Estimates for ideal, clean interfaces

{"compound": "TiIr3(111) (Pm-3m)/Fe3C(010) (Pnma) junction", "method": "ML-predicted r2SCAN+rVV10", "work of separation [J/m²]": 5.2}
{"compound": "Nb3B2(100) (P4/mbm)/SrMg(111) (Pm-3m) junction", "method": "ML-predicted r2SCAN+rVV10", "work of separation [J/m²]": 2.5}